Machine-learning estimates, not calculations

tetragonal CoSn2 (110) grown on trigonal BaMg2As2 (10-11) was studied in ML-estimated r2SCAN+rVV10 (remark: this method failed a lab check: work of separation), where its work of separation equals 0.92 J/m².
Within ML-estimated r2SCAN+rVV10, xenotime TbPO4 (100) grown on zircon-type ZrSiO4 (100) is found to have a work of separation of 2.1 J/m².
hexagonal MnSb (10-10) grown on tetragonal Ni3P (100) was studied in ML-estimated r2SCAN+rVV10, where its work of separation equals 2.31 J/m².
Within ML-estimated r2SCAN+rVV10, Sr(111) on SiC(110) (zinc blende structure) (remark: this method failed its lab check) is found to have a work of separation of 2.01 J/m².
cubic RuAl (100) grown on cubic CaS (100) was studied in ML-estimated r2SCAN+rVV10 (remark: this method failed a lab check: work of separation), where its work of separation equals 1.87 J/m².
cubic NaBr (100) grown on cubic Ar (100) was studied in ML-estimated r2SCAN+rVV10, where its work of separation equals 0.09 J/m².
Ir(111) on Li3PO4(010) (lithiophosphate structure) was studied in ML-estimated r2SCAN+rVV10 (remark: this method failed a lab check: a work of adhesion's change between two substrates), where its work of separation equals 0.77 J/m².
Within ML-estimated r2SCAN+rVV10, B2 TiRe (100) grown on tetragonal Th2N2Te (101) (remark: this method failed a lab check: work of separation) is found to have a work of separation of 2.17 J/m².